Machine-learning estimates for known or invented materials.

[ML-r2SCAN] KSrSi2Mo2HO11 [P-1, no. 2]: elastic modulus c12 = 33 GPa